Machine-learning estimates, not calculations

Crystal & Space group & System & Method & Remark & Result \\
\hline
cubic ceric oxide & - & complex of a C substitutional on O and a Sc substitutional on Ce & ML-predicted DFT-HSE06 & shallow levels aren't counted & (2-/3-) thermodynamic transition level above the valence band edge 3.08 eV \\
rutile germanium(IV) oxide & - & complex of a La substitutional on Ge and a Sr substitutional on Ge & surrogate DFT-HSE06 & shallow levels aren't counted & (1+/0) thermodynamic transition level above the valence band edge 0.56 eV \\
β-trisilicon tetranitride & - & complex of a Mg substitutional on Si and a Mn interstitial defect & ML-predicted DFT-HSE06 & shallow levels aren't counted & (2+/1+) thermodynamic transition level above the valence band edge 0.44 eV \\
wurtzite zinc monoxide & No. 186 & complex of a C substitutional on O and the Zn self-interstitial & ML-estimated DFT-HSE06 & shallow levels aren't counted & (2+/1+) thermodynamic transition level above the valence band edge 0.71 eV \\
HfZrO$_4$ (hafnium zirconate) & No. 7 & complex of an Ag substitutional on Hf and a B substitutional on Zr, an ordered alloy & ML-DFT-HSE06 & shallow levels aren't counted & (1-/2-) thermodynamic transition level above the valence band edge 1.43 eV \\
β-gallium sesquioxide & No. 12 & complex of a Se substitutional on O and a Zr substitutional on Ga & ML-predicted DFT-HSE06 & shallow levels aren't counted & (3+/1+) thermodynamic transition level above the valence band edge 1.13 eV \\
rock-salt magnesium monoxide & - & complex of a Se substitutional on O and a vacant O site & ML-predicted DFT-HSE06 & shallow levels aren't counted & (1+/0) thermodynamic transition level above the valence band edge 3.84 eV \\
β-carborundum & - & complex of a Cl substitutional on Si and a P substitutional on Si & surrogate DFT-HSE06 & shallow levels aren't counted & (3+/2+) thermodynamic transition level above the valence band edge 0.5 eV \\
monoclinic zirconium(IV) oxide & No. 14 & complex of a F interstitial defect and a Ni interstitial defect & ML-predicted DFT-HSE06 & shallow levels aren't counted & (0/1-) thermodynamic transition level above the valence band edge 3.39 eV \\
h-boron nitride & No. 194 & complex of an O substitutional on N and a Cl interstitial defect & ML-predicted DFT-HSE06 & shallow levels aren't counted & (2+/1+) thermodynamic transition level above the valence band edge 1.17 eV \\
wurtzite aluminium nitride & No. 186 & complex of a Li substitutional on Al and a Li interstitial defect & estimated DFT-HSE06 & shallow levels aren't counted & (0/1-) thermodynamic transition level above the valence band edge 1.18 eV \\
sinoite (disilicon dinitride oxide) & - & complex of a Hf substitutional on Si and an O-on-N antisite & ML-predicted DFT-HSE06 & shallow levels aren't counted & (1+/1-) thermodynamic transition level above the valence band edge 4.24 eV \\
diamond-cubic Ge & Fd-3m & C on Ge's site next to interstitial N & ML-estimated DFT-HSE06 & shallow levels aren't counted & (0/1-) thermodynamic transition level above the valence band edge 0.57 eV \\
hexagonal lanthanum sesquioxide & - & complex of a Ba substitutional on La and the O self-interstitial & estimated DFT-HSE06 & shallow levels aren't counted & (1+/1-) thermodynamic transition level above the valence band edge 0.99 eV \\
theta-Al2O3 & C2/m & Sr on Al's site next to interstitial Fe & ML-estimated DFT-HSE06 & shallow levels aren't counted & (0/1-) thermodynamic transition level above the valence band edge 4.92 eV \\
diamond cubic elemental silicon & No. 227 & complex of a substitutional Ag dopant and a substitutional Ga dopant & ML-predicted DFT-HSE06 & shallow levels aren't counted & (0/1-) thermodynamic transition level above the valence band edge 0.66 eV \\
cubic aluminium arsenide & - & complex of a Ti substitutional on Al and a vacant As site & estimated DFT-HSE06 & shallow levels aren't counted & (1-/2-) thermodynamic transition level above the valence band edge 2.02 eV \\
tetragonal strontium titanium trioxide & No. 140 & complex of a Cl substitutional on O and a W substitutional on Ti & surrogate DFT-HSE06 & shallow levels aren't counted & (3+/2+) thermodynamic transition level above the valence band edge 2.94 eV \\
polar orthorhombic hafnium(IV) oxide & No. 29 & complex of a F substitutional on O and a La substitutional on Hf & ML-predicted DFT-HSE06 & shallow levels aren't counted & (1+/0) thermodynamic transition level above the valence band edge 0.56 eV \\
InGaZnO$_4$ (indium gallium zinc oxide) & No. 10 & complex of a Li substitutional on Zn and a S substitutional on O, an ordered alloy & ML-DFT-HSE06 & shallow levels aren't counted & (1+/1-) thermodynamic transition level above the valence band edge 1.69 eV \\
cubic yttrium sesquioxide & - & complex of a C substitutional on Y and a Cl interstitial defect & estimated DFT-HSE06 & shallow levels aren't counted & (3+/2+) thermodynamic transition level above the valence band edge 0.36 eV \\
2H-tungsten(IV) selenide & No. 194 & complex of a Sn substitutional on W and a Zr substitutional on W & ML-estimated DFT-HSE06 & shallow levels aren't counted & (2-/3-) thermodynamic transition level above the valence band edge 1.19 eV \\
wurtzite GaN & P63mc & B on Ga's site next to interstitial Mn & ML-DFT-HSE06 & shallow levels aren't counted & (2+/1+) thermodynamic transition level above the valence band edge 1.51 eV \\
C & Fd-3m & Sc on C's site next to interstitial N & ML-DFT-HSE06 & shallow levels aren't counted & (0/1-) thermodynamic transition level above the valence band edge 3.47 eV \\